formula	symmetry	system	functional	remark	result
amorphous Na44As16P6Te34	-	-	ML-r2SCAN+rVV10	a learned potential made the glass	mass density 4.4 g/cc
Bi2Fe2O5	Pna2_1	-	ML-r2SCAN+U and HSE06	-	static εr 26
β-Al1.5In0.25Ga0.25O3/β-Al1.25In0.25Ga0.5O3 heterojunction (substrate: β-Al0.5Ga1.5O3(010))	-	-	an ML model of a dielectric-dependent hybrid + spin-orbit coupling	this method failed a lab check	electron barrier from β-Al1.5In0.25Ga0.25O3 into β-Al1.25In0.25Ga0.5O3 -0.2 eV
CrFe(BO3)2	R-3	at 300 K	ML-r2SCAN meta-GGA	-	isotopically pure lattice thermal conductivity 22 W/mK
BTaO4	P2/c	(010) face, from the bulk band edges	ML-r2SCAN meta-GGA	-	IP 8.1 eV
amorphous Si9Ga10Te54Se27	-	-	ML-r2SCAN+D3	a learned potential made the glass	predicted bandgap energy with band tails omitted 1.1 eV
AgCuAl2Te2Se2	P-1	-	ML-HSE06 hybrid DFT	-	predicted E_gap 2.0 eV
Ni3Pd2AgGa4Bi	P4/nmm	-	ML-r2SCAN meta-GGA	-	shear modulus G 30 GPa